ML-r²SCAN gives Ba2RhNpS6 [C2/m] an estimated VBM–CBM gap of 0.37 eV. ML-r²SCAN predicts that Ba6V3Se3S13 [P-3m1] has an estimated VBM–CBM gap of 0.03 eV. ML-r²SCAN predicts that AlGeBiIrPb8 [P1] has an estimated VBM–CBM gap of 0.00 eV. ML-r2SCAN+rVV10 predicts that Zr(HAsO4)F2 [C2/m] has an estimated VBM–CBM gap of 4.92 eV. ML-r2SCAN+rVV10 gives PbReO4F [P-1] an estimated VBM–CBM gap of 3.65 eV. ML-r²SCAN gives Pd16Pt4SN [Pmn21] an estimated VBM–CBM gap of 0.00 eV. ML-r²SCAN gives RbSiPTe [C2/c] an estimated VBM–CBM gap of 1.69 eV. ML-r²SCAN predicts that Sc6NiRu2 [Fmmm] has an estimated VBM–CBM gap of 0.00 eV. ML-r²SCAN gives Y2SrCuPd4 [Pm] an estimated VBM–CBM gap of 0.00 eV. ML-r²SCAN predicts that Ca2YHo2Sc3Se9 [P-3m1] (remark: 4f levels left out) has an estimated VBM–CBM gap of 0.00 eV. ML-r2SCAN+rVV10 gives CaIr2GaGe [P4/nmm] an estimated VBM–CBM gap of 0.00 eV. ML-r2SCAN+rVV10 gives C14H12CoF2O6 [P21/c] an estimated VBM–CBM gap of 1.70 eV. ML-optB86b-vdW gives NiCrTa2F [P4/nmm] an estimated VBM–CBM gap of 0.00 eV. ML-r²SCAN gives Y2Pt3Si5 [Ibam] an estimated VBM–CBM gap of 0.00 eV. ML-r²SCAN gives ScRh2Al [Fm-3m] an estimated VBM–CBM gap of 0.00 eV. ML-r2SCAN+U+rVV10 predicts that Y7Cu16CoO32 [P1] has an estimated VBM–CBM gap of 0.36 eV.